Estimated by a model fitted to DFT

{"compound": "SiC", "space_group": "F-43m", "system": "substitutional Lu on the Si sublattice diffusing with a Si vacancy in charge state -2, 3C", "method": "estimated r2SCAN", "hopping barrier for long-range diffusion [eV]": 4}
{"compound": "polar orthorhombic HfO2", "system": "Mn substituting Hf and migrating via a Hf vacancy with charge -1", "method": "ML-r2SCAN", "long-range migration barrier [eV]": 2.63}
{"compound": "germanium", "system": "Sb_Ge bound to a nearest-neighbour Ge vacancy, q = -1", "method": "ML-r2SCAN", "migration barrier [eV]": 0.95}
{"compound": "rutile TiO2", "system": "interstitial Ge atom with charge +2", "method": "estimated HSE06", "rate-limiting migration barrier [eV]": 0.73}
{"compound": "BeO", "space_group": "P63mc", "system": "Cl on the O site paired with a O vacancy with charge +3, wurtzite", "method": "ML-predicted r2SCAN", "migration barrier [eV]": 2.65}
{"compound": "YF3", "space_group": "Pnma", "system": "W migration by the interstitial mechanism, orthorhombic, charge 0", "method": "surrogate HSE06", "long-range migration barrier [eV]": 1.3}
{"compound": "MgO", "system": "+1 state of the P_Mg-V_Mg pair, rock-salt", "method": "surrogate r2SCAN", "diffusion barrier [eV]": 3.36}
{"compound": "ZrSiO4", "space_group": "I41/amd", "system": "Cl migration by the vacancy mechanism, zircon-type, on O's site, paired with a vacancy of O, charge +3", "method": "ML-predicted r2SCAN", "kinetic barrier to long-range diffusion [eV]": 2.72}
{"compound": "Si", "space_group": "Fd-3m", "system": "interstitial Zn atom in charge state +1, diamond-cubic", "method": "estimated r2SCAN", "activation energy for migration [eV]": 0.4}
{"compound": "Al2O3", "space_group": "C2/m", "system": "S migration by the interstitial mechanism, θ-phase, charge +2", "method": "ML-predicted r2SCAN", "migration energy [eV]": 0.71}
{"compound": "Cu2O", "space_group": "Pn-3m", "system": "interstitial P atoms in charge state +5, cuprite", "method": "ML-predicted HSE06", "kinetic barrier to long-range diffusion [eV]": 1.67}
{"compound": "fluorite-type CoSi2", "system": "Br on Co moving with a neighbouring V_Co", "method": "surrogate r2SCAN", "energy barrier for diffusion (excluding formation) [eV]": 2.97}